formula, symmetry, system, method, remark, result
CO6SiSr3, "R-3c, rhombohedral", -, ML-r²SCAN, -, shear modulus μ 49 GPa
Al2GaTi, "I4/mmm, tetragonal", -, ML-r²SCAN, -, plasma frequency 4.5 eV
Cd3SeTe2, "Cc, monoclinic", "nitrogen incorporated on the selenium sublattice (N_Se), growth conditions giving the lowest defect formation energy", ML-r2SCAN+rVV10 with HSE06 band edges, further charges may be stable, E_form (E_F at midgap) 2.7 eV
Ba2Ge4SiZn3, "P-4m2, tetragonal", -, ML-r²SCAN, -, plasma frequency 5.1 eV
Ca8Ge3Si2Te, "P4/nmm, tetragonal", -, ML-r²SCAN, -, estimated energy band gap 0.3 eV
GaLaO3, "Imma, orthorhombic", -, ML-r²SCAN, -, electronic part of the relative permittivity (ε_el) 4.7
lutetium vanadate, "P2/c, monoclinic", "neutral vanadium vacancy defect (Va_V), V-rich chemical potentials", ML-r²SCAN, -, defect formation energy 13.0 eV
Co6Zn5Ge, P2/m, (001) surface, ML-RPBE, -, hydrogen adsorption energy calculated with the RPBE functional -0.4 eV
glassy Si0.56La0.28Al0.16O0.8N0.65, -, -, ML-r²SCAN, a learned potential made the glass, static dielectric constant 13
La4NSSe2, "P2/m, monoclinic", -, ML-GGA-PBEsol, -, ρ(300 K) 44 μΩ cm
interface of Al0.375Ga0.625As0.9375P0.0625 with In0.25Al0.75As0.875P0.125 grown on GaAs(001), -, -, ML-HSE06 with spin–orbit coupling, this method failed a lab check, valence band discontinuity ΔE_v (positive if higher in Al0.375Ga0.625As0.9375P0.0625) 0.2 eV
amorphous Ta47S53, -, -, ML-r2SCAN with HSE06's shift, a learned potential made the glass; this method failed a lab check, estimated Tauc band gap 2.7 eV